These calculated values have been blurred a little, so none is exact

With approximate HSE06, we obtain for a pair made of oxygen-site sulfur and gallium-site lithium in beta-Ga₂O₃ an association energy (Li_Ga (q = 0) + S_O (q = +2) ⇌ (Li_Ga-S_O) (q = +2), energy cost of separating the pair) of 4.66 eV.

Calculations on a vacancy of Te next to interstitial H in zinc-blende CdTe [F-43m] with approximate HSE06 yield an association energy (V_Te (q = 0) + Hᵢ (q = -1) ⇌ (V_Te-Hᵢ) (q = -1), energy cost of separating the pair) of 1.22 eV.

With approximate HSE06, we obtain for a pair made of phosphorus on the indium site and indium-site beryllium in ZB InP a (+1/0) level relative to the valence band maximum of 1.37 eV.

With approximate HSE06, we obtain for a pair made of an interstitial chlorine atom and substitutional sulfur in c-Si a (+1/0) level's depth below the conduction band minimum of 0.4 eV.

With approximate HSE06, we obtain for Al on Ge's site next to N on O's site in alpha-quartz GeO2 [P3121] (remark: Al_Ge–N_O(+2) has rearranged away from the named sites; the host may rearrange around Al_Ge–N_O(+2); the host may rearrange around N_O(+2)) an association energy (Fermi level at the host's own trapped hole's level, energy cost of separating the pair) of 1.91 eV.

Calculations on Mg on B's site next to a vacancy of B in BN [F-43m] with approximate HSE06 (remark: Mg_B–v_B(0) can rearrange into a lower defect; Mg_B–v_B can rearrange into a lower defect) yield an association energy (neutral pair from neutral constituents, energy cost of separating the pair) of 1.33 eV.

Calculations on a pair made of aluminum-site silicon and aluminum-site magnesium in theta-Al₂O₃ with approximate HSE06 yield a (0/-2) level relative to the valence band maximum of 6.66 eV.

With approximate HSE06, we obtain for Ga on Hf's site next to Sc on Hf's site in HfZrO4 [Pc] (an ordered alloy) (remark: the host may rearrange around Ga_Hf–Sc_Hf(+1); a lower state of Ga_Hf–Sc_Hf(+1) may be missing; the host may rearrange around Ga_Hf(+1)) an association energy (Ga_Hf (q = +1) + Sc_Hf (q = 0) ⇌ (Ga_Hf-Sc_Hf) (q = +1), energy cost of separating the pair) of 1.13 eV.

With approximate HSE06, we obtain for a pair made of an interstitial hydrogen atom and nitrogen-site arsenic in wurtzite GaN an association energy (As_N (q = 0) + Hᵢ (q = +1) ⇌ (As_N-Hᵢ) (q = +1), energy cost of separating the pair) of 0.52 eV.

Calculations on a pair made of substitutional silicon and substitutional aluminum in α-Ge with approximate HSE06 yield an association energy (Fermi energy at the conduction band edge, energy cost of separating the pair) of -0.43 eV.

Calculations on a pair made of a sulfur monovacancy and sulfur-site nitrogen in 2H-WS₂ with approximate HSE06 yield a (0/-1) level relative to the valence band maximum of 0.46 eV.

Calculations on a pair made of an interstitial oxygen atom and an interstitial oxygen atom in zinc-blende SiGe (alloy in an ordered configuration) with approximate HSE06 yield an association energy (Oᵢ (q = 0) + Oᵢ (q = 0) ⇌ (Oᵢ-Oᵢ) (q = 0), energy cost of separating the pair) of 0.36 eV.

Calculations on Ag on Zn's site next to a vacancy of Zn in wurtzite ZnO [P63mc] with approximate HSE06 yield an association energy (Ag_Zn (q = 0) + V_Zn (q = 0) ⇌ (Ag_Zn-V_Zn) (q = 0), energy cost of separating the pair) of 0.75 eV.

Calculations on the aluminum–vacancy pair moving on the nickel sublattice in fcc Ni [Fm3̄m, no. 225] with approximate r2SCAN yield a migration barrier for 3D percolation of 1.68 eV.

Calculations on a pair made of a carbon interstitial and silicon-site arsenic in 4H-SiC [P6₃mc, no. 186] with approximate HSE06 yield an association energy (As_Si (q = +1) + Cᵢ (q = +1) ⇌ (As_Si-Cᵢ) (q = +2), energy cost of separating the pair) of -0.86 eV.

Calculations on O on N's site next to O on N's site in β-Si3N4 [P63/m] with approximate HSE06 (remark: some electrons of O_N–O_N(-3) may be the host's own; the host may rearrange around O_N(-1)) yield an association energy (O_N (q = -1) + O_N (q = -1) + e⁻ ⇌ (O_N-O_N) (q = -3), energy cost of separating the pair) of 0.74 eV.

With approximate HSE06, we obtain for a pair made of hafnium-site lutetium and oxygen-site carbon in monoclinic HfO₂ a (+3/+2) level relative to the valence band maximum of 2.05 eV.

Calculations on interstitial hafnium diffusion in orthorhombic YF₃ [Pnma, no. 62] (net charge +4) with approximate HSE06 (remark: The lowest form's or the saddle's largest moves, in the smaller cell and then in HSE06, add up to over 0.8 Å, so HSE06's value is less sure) yield a migration barrier along [0 1 0] of 1.62 eV.

Calculations on interstitial ruthenium diffusion in anatase TiO₂ [I4₁/amd, no. 141] (net charge +4, unpaired electrons: 2) with approximate HSE06 yield a migration barrier for 3D percolation of 1.38 eV.

With approximate HSE06, we obtain for a pair made of aluminum-site magnesium and aluminum-site beryllium in wurtzite AlN an association energy (Fermi energy at the valence band edge, energy cost of separating the pair) of 0.44 eV.

With approximate HSE06, we obtain for a pair made of sulfur-site phosphorus and sulfur-site nitrogen in 2H-MoS₂ [P6₃/mmc, no. 194] (remark: N_S–P_S(-2) has its parts in two layers) a (0/-2) level relative to the valence band maximum of 0.62 eV.

Calculations on interstitial chlorine diffusion in bixbyite Y₂O₃ [Ia3̄, no. 206] (singly positive) with approximate r2SCAN yield a migration barrier for 3D percolation of 1.6 eV.

Calculations on a pair made of an interstitial hydrogen atom and oxygen-site fluorine in zircon-type HfSiO₄ with approximate HSE06 (remark: the host may rearrange around F_O–H_i(-2); the host may rearrange around F_O(-1)) yield an association energy (F_O (q = -1) + Hᵢ (q = -1) ⇌ (F_O-Hᵢ) (q = -2), energy cost of separating the pair) of -0.41 eV.

With approximate HSE06, we obtain for Hf on La's site next to interstitial O in hexagonal La2O3 [P-3m1] an association energy (Fermi energy at mid-gap, energy cost of separating the pair) of 1.12 eV.